Rough figures, taken from calculations and perturbed at random.

If you need the work of separation for Sr$_3$SiO$_5$(101) with a TaS$_2$(0001) overlayer (remark: this method failed a lab check: work of separation), approximate r2SCAN+rVV10 gives about 1.2 J/m².
Density functional theory with approximate r2SCAN puts the top of the highest hop in which the guest moves for vacancy-mediated Ge diffusion on the Ti sublattice in hcp Ti at about 0.69 eV.
At the approximate r2SCAN level, the segregation energy at the deepest site for a solid solution of chlorine in tantalum at a temperature of 900 K is -2.75 eV.
When Pnma BaSi2O5(100) on P63mc PbI2(0001) [4H polytype] is treated with approximate r2SCAN+rVV10 with HSE06 band edges, the valence offset (film less substrate) is 0.08 eV.
Q: What is the approximate HSE06 segregation energy (from the interior of Si0.5Ge0.5) for the Si$_{0.5}$Ge$_{0.5}$/Si(001) heterojunction with Be on an interfacial Ge or Si site (incorporated dose: 1.69x10^14 at/cm2) (remark: the alloy is an ordered stand-in)? A: about 0.1 eV.
In the case of vacancy-mediated In diffusion on the Mo sublattice in Mo, the activation energy of diffusion from approximate r2SCAN is about 3.9 eV.
Approximate HSE06 binding energy (positive if they attract) (Fermi level at the conduction band's bottom) for the (Mg$_{\mathrm{B}}$ + Be$_{\mathrm{B}}$) complex in B1 N1 (F$\bar{4}$3m): about -0.74 eV.
The approximate r2SCAN functional places the migration barrier (in all three dimensions) for Al migration by the vacancy mechanism in ZrN (Fm-3m, rock-salt, on Zr's site, paired with a vacancy of Zr) (remark: The lowest form has the vacancy as far from the guest as the definition allows, so they may repel, and be kept together only by the definition) at about 4.0 eV.
Approximate r2SCAN energy relative to the main interface site (in place of Al, in the interior of Al0.25Ga0.75As) for Cd in place of Al or Ga at the interface of Al0.25Ga0.75As on GaAs(001) (1.56×10¹⁴ per cm²): about 0.0 eV.
If you need the electron barrier from the first layer into the second for InP0.875Sb0.125/GaP0.375Sb0.625 on InP(001), approximate HSE06+SOC gives 0.51 eV.
Within approximate r2SCAN+rVV10 with HSE06 band edges, the valence offset (film less substrate) for Amm2 BaTiO3(010) on Fddd Ag2SeO4(011) comes to 0.1 eV.
Approximate r2SCAN predicts the migration barrier (within the (0 0 1) plane) for Se migration by the vacancy mechanism in MoS2 (P63/mmc, bulk 2H, on S's site, paired with a vacancy of S, charge 0) (remark: At the highest saddle the closed shell isn't the lowest electronic state; If the spin changes on the way, to 2 unpaired electrons, the barrier in r2SCAN could be as low as 2.49 eV; If the spin changes on the way, to 2 unpaired electrons, the barrier in HSE06 could be as low as 2.41 eV) to be 2.6 eV.
Next is C_Ge or C_Si at the interface between Si and the Si$_{0.75}$Ge$_{0.25}$(001) substrate (incorporated dose: 1.66x10^14 at/cm2) (remark: the alloy is an ordered stand-in), where approximate HSE06 puts the shift of the band offsets (Si less Si0.75Ge0.25) at about 0.0 eV.
[approximate HSE06] The segregation energy (from the interior of GaAs) for interfacial Al occupying Ga or In lattice sites in the In$_{0.25}$Ga$_{0.75}$As/GaAs(001) heterostructure (incorporated dose: 1.56x10^14 at/cm2) is -0.03 eV.
